Surrogate-model predictions

## LaPt2(111) covered by PdCoO2(01-12)
surrogate r2SCAN+rVV10 results
work of separation (WoS): 3.08 J/m2

## Ca4Bi2O(001) covered by ZrRu(100)
surrogate r2SCAN+rVV10 results
remark: this method failed a lab check: work of separation
work of separation (WoS): 2.21 J/m2

## P4/mmm CuAu(101) on Fm-3m TaN(100)
surrogate r2SCAN+rVV10 results
work of separation (WoS): 2.17 J/m2

## InP(110) covered by NaInSe2(11-20)
surrogate r2SCAN+rVV10 results
work of separation (WoS): 1 J/m2

## Ir(110) covered by Mo3Ga(110)
surrogate r2SCAN+rVV10 results
work of separation (WoS): 6.65 J/m2

## P-4m2 InGaSb2(100) [zincblende (110)] on Pm-3m Sr3BiN(110)
surrogate r2SCAN+rVV10 results
work of separation (WoS): 0.84 J/m2

## P-6m2 TaN(11-20) on Fm-3m Ag(100)
surrogate r2SCAN+rVV10 results
work of separation (WoS): 2.47 J/m2

## K3As(10-10) covered by TaN(10-10) (P-62m)
surrogate r2SCAN+rVV10 results
remark: this method failed a lab check: work of separation
work of separation (WoS): 1.53 J/m2

## GaGeTe(0001) covered by PtS(100)
surrogate r2SCAN+rVV10 results
work of separation (WoS): 0.7 J/m2

## BaNbO3(110) covered by TiAl(101)
surrogate r2SCAN+rVV10 results
work of separation (WoS): 2.02 J/m2

## Ca3SnO(110) covered by Ru(0001)
surrogate r2SCAN+rVV10 results
remark: this method failed a lab check: work of separation
work of separation (WoS): 1.71 J/m2

## Sr(111)/LiGaO2(010) interface
surrogate r2SCAN+rVV10 results
remark: this method failed a lab check: a work of adhesion's change between two substrates
interfacial cleavage energy: 2.02 J/m2

## cubic GeTe(100) covered by FePt(001)
surrogate r2SCAN+rVV10 results
remark: this method failed a lab check: work of separation
work of separation (WoS): 2.64 J/m2

## Ir(001) on PdSi(111) (MnP structure)
surrogate r2SCAN+rVV10 results
remark: this method has passed no lab check, and failed one on pairs that react
interfacial cleavage energy: 4.66 J/m2

## rhombohedral GeTe(11-20) covered by Hf3AlN(001)
surrogate r2SCAN+rVV10 results
remark: this method failed a lab check: work of separation
work of separation (WoS): 2.14 J/m2

## InGa3N4(010) [wurtzite (11-20)] covered by MnAs(10-10)
surrogate r2SCAN+rVV10 results
remark: this method failed a lab check: work of separation
work of separation (WoS): 1.48 J/m2